Rough figures, taken from calculations and perturbed at random.

In the approximate hybrid DFT (HSE06) description of an arsenic dopant on a silicon site next to an arsenic dopant on a silicon site in quartz (silica) (P3221, #154), the metastable (+2/+1) double donor level below the conduction band is 4.93 eV.
The table lists the approximate hybrid DFT (HSE06) metastable (+2/+1) double donor level below the conduction band for an oxygen dopant on a carbon site next to an oxygen dopant on a carbon site in 4H-silicon carbide as 0.75 eV.
Turning to a gallium dopant on a hafnium site next to a scandium dopant on a hafnium site in ordered Hf0.5Zr0.5O2 (Pc, #7, an ordered alloy) (remark: Ga_Hf–Sc_Hf(-4) can rearrange into a lower defect; some electrons of Ga_Hf–Sc_Hf(-4) may be the host's own; the host may rearrange around Ga_Hf–Sc_Hf(-4)), the approximate hybrid DFT (HSE06) metastable (−3/−4) transition level below the conduction band amounts to 0.41 eV.
In the approximate hybrid DFT (HSE06) description of a nitrogen dopant on an oxygen site next to a zirconium dopant on a lanthanum site in hexagonal lanthanum oxide (P-3m1, #164), the metastable (+3/+2) triple donor level below the conduction band is 3.69 eV.
The approximate hybrid DFT (HSE06) metastable (+6/+5) transition level below the conduction band for a carbon dopant on an oxygen site in ordered Hf0.5Zr0.5O2 (Pc, #7, an ordered alloy) (remark: the host may rearrange around C_O(+6); C_O(+6) may not be converged) is 2.82 eV.
Note on a carbon dopant on an oxygen site next to a strontium dopant on a hafnium site in monoclinic hafnium oxide (P21/c, #14): metastable (+3/+2) triple donor level below the conduction band with approximate hybrid DFT (HSE06) is about 3.6 eV.
Note that the approximate hybrid DFT (HSE06) metastable (0/−1) acceptor level below the conduction band for a magnesium dopant on a hafnium site next to a lithium interstitial defect in monoclinic hafnium oxide (P21/c, #14) is 5.2 eV.
